Crystal	Theory	Interface energy E_int [J/m^2]
La3S4 on CdS(0001)	ML-DFT (r2SCAN)	-0.26
LaPd3 on AlN(000-1)	ML-DFT (r2SCAN)	1.65
TiOs/ZnO(101̄0)	ML-DFT (r2SCAN)	-0.14
CuS₂/Ge(111)	ML-DFT (r2SCAN)	-0.14
FeAl/InAs(110)	ML-DFT (r2SCAN)	0.99
PtIn₂/Ga₂AsSb(110)	ML-DFT (r2SCAN)	0.72
PdAs₂/GaSb(001)	ML-DFT (r2SCAN)	0.66
ScSb/AlN(0001̄)	ML-DFT (r2SCAN)	1.58